Surrogate-model predictions

BaNiO3(11-20) with a Pd3B(110) overlayer; estimated r2SCAN+rVV10 (remark: this method failed a lab check: work of separation); work of separation: 2.03 J/m²
TaN(10-11) [P-62m] with a TiAl3(001) overlayer; estimated r2SCAN+rVV10; work of separation: 3.6 J/m²
AgAuF4(112) with a BaTe3(100) overlayer; estimated r2SCAN+rVV10; work of separation: 1.05 J/m²
SnO(001) with a ZrGe2(010) overlayer; estimated r2SCAN+rVV10 (remark: this method failed a lab check: work of separation); work of separation: 1.39 J/m²